Estimated by a model fitted to DFT

Task: estimate the ML-predicted r²SCAN+rVV10 result for P4/mmm MnGa (001) on I$\bar{4}$2d AgGaSe$_{2}$ (110) (remark: this method failed a lab check: work of separation).
Answer: W$_{sep}$ 2.02 J/m2

Q: What does ML-predicted r²SCAN+rVV10 give for Fm-3m Co2FeAl(100) on P4/nmm CaHCl(001) (remark: this method failed a lab check: work of separation)?
A: The W$_{sep}$ is 0.62 J/m2.

Task: estimate the ML-predicted r²SCAN+rVV10 result for Rh(111) on ReB2(11−20) (rhenium diboride structure) (remark: this method has passed no lab check, and failed one on pairs that react).
Answer: W$_{sep}$ 5.24 J/m2

Task: estimate the ML-predicted r²SCAN+rVV10 result for P$\bar{4}$m2 Ga$_{2}$AsP (100) [zincblende (110)] on P6$_{3}$/mmc WS$_{2}$ (0001).
Answer: W$_{sep}$ 0.26 J/m2

Q: What does ML-predicted r²SCAN+rVV10 give for Fm$\bar{3}$m YSe (100) on Pnma ZrPtGe (101)?
A: The W$_{sep}$ is 1.83 J/m2.

Q: What does ML-predicted r²SCAN+rVV10 give for P$\bar{3}$1m Ta$_{2}$N (10$\bar{1}$0) on Im$\bar{3}$m Cs (110)?
A: The W$_{sep}$ is 0.88 J/m2.

Q: What does ML-predicted r²SCAN+rVV10 give for Y (0001) on a MoO$_{2}$ (010) substrate (remark: this method has passed no lab check, and failed one on pairs that react)?
A: The W$_{sep}$ is 3.68 J/m2.

Task: estimate the ML-predicted r²SCAN+rVV10 result for Fm$\bar{3}$m Pd (100) on I4/m Ta$_{4}$N$_{5}$ (001).
Answer: W$_{sep}$ 3 J/m2

Q: What does ML-predicted r²SCAN+rVV10 give for Pnma NiGe(001) on Pnma Nb2C(201)?
A: The W$_{sep}$ is 3.68 J/m2.

Task: estimate the ML-predicted r²SCAN+rVV10 result for Fm-3m Li2Te(111) on C2/c NdNbO4(22-1).
Answer: W$_{sep}$ 0.72 J/m2

Q: What does ML-predicted r²SCAN+rVV10 give for Cmcm ZrSi2(010) on P-4m2 InGaAs2(001) [zincblende (100)] (remark: this method failed a lab check: work of separation)?
A: The W$_{sep}$ is 2.11 J/m2.

Task: estimate the ML-predicted r²SCAN+rVV10 result for R$\bar{3}$m Ba$_{3}$Nb$_{2}$O$_{8}$ (0001) on Fm$\bar{3}$m PbSe (100).
Answer: W$_{sep}$ 0.42 J/m2

Task: estimate the ML-predicted r²SCAN+rVV10 result for P4$_{2}$/nmc ZrO$_{2}$ (100) on R$\bar{3}$m B (11$\bar{2}$0).
Answer: W$_{sep}$ 2.02 J/m2

Task: estimate the ML-predicted r²SCAN+rVV10 result for P6$_{3}$/mcm Y$_{5}$Si$_{3}$ (10$\bar{1}$0) on I4/mmm La$_{2}$BiO$_{2}$ (103).
Answer: W$_{sep}$ 1.73 J/m2

Task: estimate the ML-predicted r²SCAN+rVV10 result for R$\bar{3}$m CaCN$_{2}$ (01$\bar{1}$2) on Fd$\bar{3}$m Si (110).
Answer: W$_{sep}$ 1.19 J/m2

Q: What does ML-predicted r²SCAN+rVV10 give for R$\bar{3}$c TeO$_{3}$ (11$\bar{2}$0) on Fddd RuGa$_{2}$ (001)?
A: The W$_{sep}$ is 3.37 J/m2.